Estimates from a network trained on simulations for possibly hypothetical materials (not first-principles results)

Within ML-r2SCAN, tetragonal AgNaXeO2 [I41/amd, No. 141] is found to have an E_coh of 2.7 eV per atom.
Within ML-r²SCAN+rVV10, Si60O7H33 glass (2.450 g/cc) (remark: a learned potential made the glass) is found to have an average bond distance of 2.20 Å.
trigonal LiRb4KCs6As4 [P3m1, No. 156] was studied in ML-r²SCAN+rVV10, where its valence-band hole effective mass within the ab plane equals 2.8 mₑ.
Within ML-r2SCAN, monoclinic RhLuZr2 [C2/m, No. 12] is found to have a single-crystal elastic constant C13 of 71 GPa.
Within ML-r2SCAN, Li2Pd5Si [Pbam] is found to have a single-crystal elastic constant C33 of 190 GPa.
Within ML-r2SCAN, monoclinic Y2FeSi4Ru2Rh [Cm, No. 8] is found to have a single-crystal elastic constant C12 of 103 GPa.
Within ML-HSE06, H vacancy in Rb3InH6 [P21/c] (remark: further charges may be stable) is found to have a donor level (0/+1) below Ec of 1.1 eV.
Mg3Ga3Si5Pd10 [P4/mmm] was studied in ML-r2SCAN (remark: probably metallic, and in good metals electrons carry most of the heat), where its glass limit of κ_lat equals 0.9 W/(m K).
Within ML-r2SCAN, HfCuGe [P63mc] is found to have a heat capacity per unit mass at constant volume and 298 K of 0.23 J/g·K.
Sb on O's site in NaTbO2 [C2/c] (in the growth that favours it most) was studied in ML-r²SCAN with HSE06 band edges (remark: further charges may be stable), where its formation energy (charge -1, Fermi level at VBM) equals 7.9 eV.
orthorhombic Pt2CsGe2 [Imma, No. 74] was studied in ML-r2SCAN, where its smallest principal plasma frequency equals 1.2 eV.
Within ML-r2SCAN, trigonal Hf2Rb4B7N7F12 [P-3, No. 147] is found to have a highest longitudinal-optic (LO) polar mode frequency of 1495 cm^-1.
orthorhombic Ir2Li4Ba2S6O [Cmcm, No. 63] (300 K) was studied in ML-r2SCAN, where its four-phonon share of heat-carrying phonon scattering in per cent equals 10.
Within ML-r²SCAN+rVV10, orthorhombic NiRb2Se3 [P21212, No. 18] (300 K) is found to have a phononic part of the thermal conductivity of 0.7 W/(m K).
Within ML-r2SCAN, orthorhombic Sc9Si3Sn2Ge [Cmmm, No. 65] is found to have a bulk/shear modulus ratio of 1.6.
Pb3O2(SO3) [P-62m] was studied in ML-r²SCAN+rVV10 and r²SCAN, where its polaron mass for holes equals 4 mₑ.
tetragonal RuZn [P4/mmm, No. 123] was studied in ML-r2SCAN, where its lightness (L*) equals 82.
A V_Ag center in cubic InAgU [F-43m, No. 216] (defect formation energy minimized over growth conditions) was studied in ML-r²SCAN with HSE06 band edges (remark: further charges may be stable), where its formation energy (charge -1, Fermi level at VBM) equals 1.6 eV.
Within ML-r²SCAN+rVV10, trigonal Tl2RbKTe2 [P-3m1, No. 164] is found to have an in-plane electron effective mass m*ab of 0.3 mₑ.
Within ML-r2SCAN, cubic MnMg3S4 [P-43m, No. 215] is found to have a highest longitudinal-optic (LO) polar mode frequency of 408 cm^-1.
K2PbO3 [Pnma] was studied in ML-r2SCAN, where its electron density-of-states effective mass equals 0.5 mₑ.
Within ML-r²SCAN+rVV10 shifted to the HSE06 gap, orthorhombic UAuRbSe3 [Cmcm, No. 63] is found to have a birefringence at 589 nm of 0.6.
YMnCo4 [I-4m2] was studied in ML-r2SCAN, where its Re εr at 633 nm wavelength equals -4.
Within ML-r2SCAN, MoGa3 [P63/mmc] is found to have an RMS Fermi velocity of 4.7 ×10⁵ m/s.